Within ML-r2SCAN+rVV10, non-crystalline Si–B–Ca–O (25.1 at.% Si, 6.5 at.% B, 4.3 at.% Ca and 64.2 at.% O) (remark: a learned potential made the glass) is found to have a formation energy per atom of -2.94 eV per atom.

Within an ML model of a learned potential, non-crystalline SiAsTeSe (atomic ratio Si:As:Te:Se = 9:47:22:22) is found to have a density ρ of 4.45 g/cc.

The (10-17) face of Rh3Mg2Bi in R-3m was studied in an ML model of the study of adsorption in HSE06+D4 (starting from r2SCAN's structures), where its energy of adsorption of chlorine from D4-corrected HSE06 equals -1.77 eV.

the junction between AlAsP (50% P) and In0.125Ga0.875As0.25P0.75 on a (001) InP substrate was studied in ML-HSE06 with spin–orbit coupling (remark: this method failed a lab check), where its valence band step from In0.125Ga0.875As0.25P0.75 to AlAs0.5P0.5 equals -0.46 eV.

MgZnS2 in R3m was studied in ML-HSE06, where its high-frequency relative permittivity equals 4.44.

Fe4Bi3PO12 in P21/c was studied in ML-r2SCAN, where its estimated VBM–CBM gap equals 1.48 eV.

Within ML-r2SCAN with HSE06 band edges, Hf3Si2 on SiGe(110) (remark: this method failed a lab check) is found to have an n-type SBH of 0.55 eV.

Within ML-HSEsol, YSc3P4 in P63/mmc is found to have a formation energy per atom of -1.68 eV per atom.

Within ML-r2SCAN, the (120) face of TmZnPO in Pna21 (from the bulk band edges) (remark: 4f levels left out) is found to have an ionization potential of 4.41 eV.

ordered Ca0.75Sr0.25Te in P4/mmm was studied in ML-r2SCAN, where its mean κ_lat at 300 K with no phonon–isotope scattering (r2SCAN phonon BTE) equals 7.4 W/(m K).

Within ML-DD-RSH-CAM, the point defect V_S in BaAl2Se2S2 in Cccm (remark: further charges may be stable) is found to have a (+1/0) charge transition level above the VBM of 2.31 eV.

Within ML-HSE06, V on Zn's site in ZnBe2S3 in Cc (remark: further charges may be stable) is found to have a (0/-1) charge transition level above the VBM of 3.73 eV.

Within ML-r2SCAN with HSE06 band edges, the diamond (001)/PtCoO2 interface (remark: this method failed a lab check) is found to have an n-type SBH of 3.66 eV.

Within ML-r2SCAN, In3(BO3)Te3 in P-1 (remark: without LO-TO splitting) is found to have a highest phonon wavenumber at q = 0 (without LO–TO splitting) of 1526 1/cm.

Within ML-HSE06 with spin–orbit coupling, InAs0.75P0.25/Al0.8125Ga0.1875As0.125Sb0.875 on InAs(001) (remark: this method failed a lab check) is found to have a conduction band step from InAs0.75P0.25 to Al0.8125Ga0.1875As0.125Sb0.875 of 1.24 eV.

Within ML-r2SCAN, the neutral point defect V_O in InScO3 in Pnma (at the O-rich extreme) is found to have a defect formation energy of 4.91 eV.